A fitted model's guesses for possibly hypothetical materials.

ML-DFT (r2SCAN) run on K₂Zn(SeO₃)₂ (Pmm2, no. 25) finished: formation energy = -1.43 eV per atom
ML-DFT (r2SCAN) run on Hf₁₂Ti₂Ga₃C₂N₃O₂ (C2/m, no. 12) finished: formation energy = -1.34 eV per atom
ML-r2SCAN+rVV10 run on C₁₆H₁₂Cl₂O₂ (P4/mmm, no. 123) finished: formation energy = -0.11 eV per atom
ML-hybrid DFT (HSE06) run on Hf2Sn9AuO24 (P1) finished: formation energy = -1.80 eV per atom
ML-r2SCAN+rVV10 run on (H3O)2SiF6·2H2O (P21/c) finished: formation energy = -1.79 eV per atom
ML-hybrid DFT (HSE06) run on Sr₂SF₂ (I4/mmm, no. 139) finished: formation energy = -3.33 eV per atom
ML-DFT (r2SCAN) run on TiNi₅Pt₆ (Cmmm, no. 65) finished: formation energy = -0.36 eV per atom
ML-DFT (r2SCAN) run on Pd₄Ag₃Ga (C2/m, no. 12) finished: formation energy = -0.26 eV per atom
ML-DFT (r2SCAN) run on Y3PdZn (Fmmm) finished: formation energy = -0.49 eV per atom
ML-DFT (r2SCAN) run on Ti₅Rh₆Ge (P2/m, no. 10) finished: formation energy = -0.82 eV per atom
ML-r2SCAN+U run on K₃SrCe₂O₆ (C2/m, no. 12) finished: formation energy = -2.86 eV per atom
ML-DFT (r2SCAN) run on AgCuP3O9 (P212121) finished: formation energy = -1.86 eV per atom
ML-DFT (r2SCAN) run on Rh₂IrSn₄ (C2/m, no. 12) finished: formation energy = -0.36 eV per atom
ML-optB86b-vdW run on Si₃B₄ (Pm, no. 6) finished: formation energy = 0.06 eV per atom
ML-DFT (r2SCAN) run on Hf₂Ti₃GeO₁₂ (P1̄, no. 2) finished: formation energy = -3.22 eV per atom
ML-DFT (r2SCAN) run on Mg13ScIn4Sn7 (P4) finished: formation energy = -0.16 eV per atom